Machine-learning estimates, not calculations

ML-r²SCAN+rVV10 predicts that HfSiS (001) (P4/nmm) on CdCN2 (01-12) (R-3m) (remark: this method failed a lab check: work of separation) has a work of separation of 0.69 J/m2.
ML-r²SCAN+rVV10 predicts that V6Si5 (010) (Ibam) on Ca (100) (Fm-3m) has a work of separation of 2.07 J/m2.
ML-r²SCAN+rVV10 gives Gd2BiO2 (101) (I4/mmm) on TiSi2 (021) (Cmcm) a work of separation of 1.5 J/m2.
ML-r²SCAN+rVV10 gives ScB2 (0001) (P6/mmm) on AgAlTe2 (103) (I-42d) (remark: this method failed a lab check: work of separation) a work of separation of 2.21 J/m2.
ML-r²SCAN+rVV10 predicts that Pd5B2 (100) (C2/c) on ScB2 (0001) (P6/mmm) has a work of separation of 4.06 J/m2.
ML-r²SCAN+rVV10 gives LuPd (110) (Pm-3m) on ScPO4 (110) (I4_1/amd) (remark: this method failed a lab check: work of separation) a work of separation of 1.22 J/m2.
ML-r²SCAN+rVV10 predicts that Fm-3m Ag(110) on Pm-3n V3Sn(110) has a work of separation of 3.46 J/m2.
ML-r²SCAN+rVV10 gives I41/amd YSi2(001) on R-3m CdCl2(0001) (remark: this method failed a lab check: work of separation) a work of separation of 0.27 J/m2.
ML-r²SCAN+rVV10 gives Pm-3m VRh3(100) on Im-3m V(110) a work of separation of 5.61 J/m2.
ML-r²SCAN+rVV10 predicts that Ti (0001) on a W2C (111) (ζ-Fe2N structure) substrate (remark: this method has passed no lab check, and failed one on pairs that react) has a work of separation of 5.14 J/m2.
ML-r²SCAN+rVV10 predicts that I4/mcm CuAl2(110) on Pm-3m Ni3Si(111) has a work of separation of 3.93 J/m2.
ML-r²SCAN+rVV10 gives TiGa3 (112) (I4/mmm) on IrF3 (10-14) (R-3c) (remark: this method failed a lab check: work of separation) a work of separation of 3.08 J/m2.
ML-r²SCAN+rVV10 gives LaInO3 (001) (Pnma) on Ba2BiSbO6 (10-14) (R-3) a work of separation of 1.82 J/m2.
ML-r²SCAN+rVV10 predicts that La2BiO2 (103) (I4/mmm) on RbTbS2 (10-14) (R-3m) (remark: this method failed a lab check: work of separation) has a work of separation of 1.1 J/m2.
ML-r²SCAN+rVV10 gives HfN (100) (Fm-3m) on SiC (110) (F-43m) (remark: this method failed a lab check: work of separation) a work of separation of 2.79 J/m2.
ML-r²SCAN+rVV10 gives Fe3Al (111) (Fm-3m) on ScSi (010) (Cmcm) a work of separation of 2.98 J/m2.
ML-r²SCAN+rVV10 gives C2/m TiO(001) on Cmcm TaB(001) a work of separation of 3.04 J/m2.
ML-r²SCAN+rVV10 predicts that Nb (110) (Im-3m) on TiSi2 (021) (Cmcm) has a work of separation of 3.84 J/m2.
ML-r²SCAN+rVV10 predicts that Au(111) on Ta2Si(101) (CuAl2 structure) (remark: this method has passed no lab check, and failed one on pairs that react) has a work of separation of 2.99 J/m2.
ML-r²SCAN+rVV10 predicts that WN (10-10) (P-6m2) on NiAs (10-11) (P6_3/mmc) has a work of separation of 1.68 J/m2.
ML-r²SCAN+rVV10 gives TiAl (001) (P4/mmm) on Ir2P (111) (Fm-3m) a work of separation of 5.13 J/m2.
ML-r²SCAN+rVV10 gives CoGa3 (111) (P4_2/mnm) on BaSi2O5 (100) (Pnma) (remark: this method failed a lab check: work of separation) a work of separation of 0.66 J/m2.
ML-r²SCAN+rVV10 predicts that HoTl (110) (Pm-3m) on TiN (100) (Fm-3m) has a work of separation of 1.67 J/m2.
ML-r²SCAN+rVV10 gives CdS (110) (F-43m) on PtP2 (110) (Pa-3) a work of separation of 1.31 J/m2.